Estimates, from a fitted model

For each compound: ML-estimated energy gap [electronvolts]; ML-estimated thermal conductivity [W/(m K)]
MgRbSbSe3: 1.75 0.66
Li0.8Na0.2ErSe2 (R-3m, #166): 2.86 1.9
Al4Sr5Te4O7: 3.09 2.2
Hg0.2Ni0.8O: 2.25 6.3
ReSeO: 1.02 12
K3CuB5O10: 2.87 3.5
Mg4Ca2SiS8: 3.88 1.8
Cu1.75Ag0.25FeSiS4: 2.04 1.9
Eu2SiP2O10: 3.54 4.4
Ga2Hg0.4Zn0.6S4 (I-4): 3.08 2.0
SnK3P2: 1.24 1.3
CaGa0.44La1.56Se4: 2.11 0.8
LiMg0.3Zn0.7Bi: 0.28 2.9
VSb0.2Bi0.8Se2O8: 2.26 1.3
Mg6TlGa7S17: 3.34 1.9
Ag2MgSiTe4: 1.77 0.59
Tl2SnO3F2: 2.73 1.8
La1.3Ti0.7O2.28N0.66: 2.40 2.3
Ga3Sb2As5: 0.76 3.4
Ag2BeGeTe4: 0.95 1.1
Nb11Cu5O30: 1.79 2.3
Ga1.22Co0.78O3: 2.55 6.2
SnSe0.98I0.02 (Pnma, #62): 0.91 1.4
Tb0.5Y0.5CrO3: 2.98 3.3